# ML estimates (not calculations)

- Ti$_{6}$Ni$_{5}$Ga (No. 2): ML-r²SCAN d ln M/d ln V 1.89
- GdFe$_{2}$Si$_{20}$ (No. 227): ML-r²SCAN d ln M/d ln V 0.25